# A fitted model's guesses for known or invented materials (not simulated directly)

Calculations on Pb2TiSnO6 [Cmcm, #63] with ML-r²SCAN yield a hole effective mass m_p* of 0.87 mₑ.
Calculations on K3ThF7 [Cm, #8] with ML-r²SCAN yield a hole effective mass m_p* of 17.3 mₑ.
With ML-r2SCAN+U, we obtain for CdMnO3 [Pnma] a hole effective mass m_p* of 2.52 mₑ.
Calculations on Rb2TiF6 [P-31m] with ML-r²SCAN yield a hole effective mass m_p* of 21.6 mₑ.
Calculations on TlSrCaBr5 [C2/c, #15] with ML-r2SCAN+U+rVV10 yield a hole effective mass m_p* of 2.88 mₑ.
With ML-r²SCAN, we obtain for IrSe2F [C2/m, #12] a hole effective mass m_p* of 0.58 mₑ.
With ML-r²SCAN, we obtain for In2ZrF8 [Pm, #6] a hole effective mass m_p* of 2.88 mₑ.
With ML-r2SCAN+rVV10, we obtain for Fr3BiBr6 [P42/m, #84] a hole effective mass m_p* of 3.4 mₑ.